Within ML-DFT (r2SCAN), the (0001) surface of Ba24Sr7ZnO32 [R3m] (from the bulk band edges) is found to have an ionization energy of 2.95 eV.

Within ML-r²SCAN+rVV10, the K3Tl2Br9(10-11) surface [P63/mmc] (from the bulk band edges) is found to have an ionization energy of 6.73 eV.

Within ML-hybrid DFT (HSE06), the (110) surface of ErBiS4 [C2/c] (from the bulk band edges) (remark: 4f levels left out) is found to have an ionization energy of 5.61 eV.

Within ML-hybrid DFT (HSE06), the (210) surface of Tl2Mg3Te4 [Pnma] (from the bulk band edges) is found to have an ionization energy of 5.28 eV.